| formula | space group | system | functional | remark | result |
|---|---|---|---|---|---|
| intermetallic TiRh2Au2 | P21/m, No. 11 | - | ML-DFT (r2SCAN) | - | cohesive energy per atom 4.89 eV per atom |
| yttrium magnesium thallium phosphide Y4Mg8Tl15P3 | C2/m, No. 12 | - | ML-r2SCAN+rVV10 | - | stiffness coefficient c33 76 GPa |
| intermetallic Ga5Nb4Mo | P4/mmm, No. 123 | - | ML-DFT (r2SCAN) | - | mean sound velocity v_m 2.97 km/s |
| gadolinium zinc gallium oxide GdZn2GaO5 | Pnma, No. 62 | - | ML-DFT (r2SCAN) | - | Debye temperature from the mean lattice vibrational frequency 609 K |
| Fr2AsSF5 | I4mm, No. 107 | - | ML-r2SCAN shifted to the HSE06 gap | - | optical absorption edge at 10 μm⁻¹ (direct transitions only) 5.70 eV |
| Nb3FeSb8S2 | Pm, No. 6 | - | ML-r2SCAN+rVV10 | - | largest magnetic moment from the spin density integrated over an atomic sphere 2.34 μB |
| intermetallic Zr2Pt4ZnAl | P-3m1, No. 164 | - | ML-DFT (r2SCAN) | - | A_U 0.123 |
| TiRb4GeF12 | P63mc, No. 186 | temp. 300 K | ML-DFT (r2SCAN) | - | C_V per unit volume 2.15 MJ/(m³ K) |
| thallium strontium iron fluoride TlSrFeF6 | P21/c, No. 14 | - | ML-r2SCAN+U | - | stiffness coefficient c66 20.6 GPa |
| intermetallic Pr7Hg3 | P63mc, No. 186 | - | ML-DFT (r2SCAN) | - | interband ε_2 at 5 eV 5.08 |
| RhNaP2O7 | P21, No. 4 | Ni-on-O substitution, in the growth limit that most favours this defect | ML-r2SCAN with HSE06 band edges | further charges may be stable | E_f(q = -1, E_F = E_VBM) 5.37 eV |
| rubidium manganese selenide Rb3MnSe2 | R-3c, No. 167 | - | ML-r2SCAN+rVV10 | - | effective hole mass along the crystallographic c axis 12.7 mₑ |